Pt2HfIn in P63/mmc by ML-DFT (r2SCAN) -> enthalpy of formation -1.0 eV per atom
SrNbTlCl2O3 in C2/c by ML-r2SCANh -> ε∞ 3.8